{"formula": "AlAcO3", "sg": "R-3", "xc": "ML-DFT (r2SCAN)", "remark": "without LO-TO splitting", "highest phonon wavenumber at q = 0 (without LO–TO splitting) [cm-1]": 706}
{"formula": "SnYTi", "sg": "Pnma", "xc": "ML-DFT (r2SCAN)", "E_form [eV atom⁻¹]": -0.60}